Estimates from a network trained on simulations for possibly hypothetical materials

ML-r²SCAN run on Pa3Cr8Si6N3 (space group I-42m) finished: interband part of Im ε(ω) at a photon energy of 1.5 eV = 26.5
ML-r2SCAN+rVV10 with HSE06 band edges run on barium hydride bromide (001) (P4/nmm) on Na3OCl (100) (Pm-3m) finished: conduction band step from the substrate to the film = 0.01 eV
ML-HSE06 run on tin oxide (SnO) (space group R-3) finished: optical refractive index = 2.49
ML-r2SCAN+SOC run on SrMnSn2S6 (space group C2/c) finished: linear spin-splitting coefficient of the conduction band = 0.0000 eV Å